S (R-3), (01-12) surface, from the bulk band edges; ML-DFT-HSE06; valence band maximum below the vacuum level: 6.28 eV
SrCaYRuO₆ (Pc), (0 1 0) facet, from the bulk band edges; ML-DFT-r2SCAN; valence band maximum below the vacuum level: 5.59 eV
Mg3BeTe4 (I-42m), (001) surface, from the bulk band edges; ML-DFT-HSE06; valence band maximum below the vacuum level: 6.80 eV
KMgF₃ (Cmcm), (1 3 0) facet, from the bulk band edges; ML-r2SCAN+U; valence band maximum below the vacuum level: 7.52 eV
La₂SbCuS₅ (Pnma), (0 1 3) facet, from the bulk band edges; ML-DFT-r2SCAN; valence band maximum below the vacuum level: 4.95 eV
Pd(BF₄)₂ (C2/m), (1 1 0) facet, from the bulk band edges; ML-r2SCAN+rVV10; valence band maximum below the vacuum level: 9.04 eV
NbRuP (F-43m), (110) surface, from the bulk band edges; ML-DFT-r2SCAN; valence band maximum below the vacuum level: 4.15 eV
RaSrCa₂Se₄ (Imma), (1 1 0) facet, from the bulk band edges; ML-r2SCAN+rVV10; valence band maximum below the vacuum level: 4.61 eV
ZnGe12H8Ir2N14 (C2/m), (001) surface, from the bulk band edges; ML-DFT-HSE06; valence band maximum below the vacuum level: 4.85 eV
SrCaO₂ (Pnma), (0 2 1) facet, from the bulk band edges; ML-DFT-r2SCAN; valence band maximum below the vacuum level: 3.81 eV
MnSO₄ (Cmcm), (0 1 1) facet, from the bulk band edges; ML-DFT-HSE06; valence band maximum below the vacuum level: 8.30 eV
Ba₅Fe₄O₁₁ (Pmn2₁), (1 0 0) facet, from the bulk band edges; ML-DFT-HSE06; valence band maximum below the vacuum level: 4.71 eV
Gd2ScN3 (P-3m1), (10-10) surface, from the bulk band edges; ML-DFT-HSE06; valence band maximum below the vacuum level: 3.31 eV
RbIn₃P₂Se₂ (P4̄m2), (0 0 1) facet, from the bulk band edges; ML-DFT-HSE06; valence band maximum below the vacuum level: 2.66 eV
Li2TlLaO4 (I-42m), (112) surface, from the bulk band edges; ML-DFT-HSE06; valence band maximum below the vacuum level: 6.48 eV
CaMgO₂ (Pnma), (0 0 1) facet, from the bulk band edges; ML-DFT-HSE06; valence band maximum below the vacuum level: 7.13 eV
Bi₂OSe₂ (P4/nmm), (1 0 0) facet, from the bulk band edges; ML-r2SCAN+rVV10; valence band maximum below the vacuum level: 5.10 eV
RuS₂ (Pnnm), (0 1 1) facet, from the bulk band edges; ML-DFT-r2SCAN; valence band maximum below the vacuum level: 5.32 eV
AgZrTeO₆ (C2/c), (1 1 0) facet, from the bulk band edges; ML-DFT-HSE06; valence band maximum below the vacuum level: 7.71 eV
Dy₂Ga₄O₉ (Pbam), (1 0 0) facet, from the bulk band edges; ML-DFT-r2SCAN (remark: 4f levels left out); valence band maximum below the vacuum level: 6.48 eV
Cs₂LiScAs₂ (Ibam), (0 2 1) facet, from the bulk band edges; ML-DFT-r2SCAN; valence band maximum below the vacuum level: 2.75 eV
MgSO4 (Cmcm), (112) surface, from the bulk band edges; ML-DFT-r2SCAN; valence band maximum below the vacuum level: 8.62 eV
SrCaAl₄O₈ (Imm2), (0 1 7) facet, from the bulk band edges; ML-DFT-r2SCAN; valence band maximum below the vacuum level: 7.05 eV
GaSb (P63mc), (11-20) surface, from the bulk band edges; ML-DFT-HSE06; valence band maximum below the vacuum level: 4.66 eV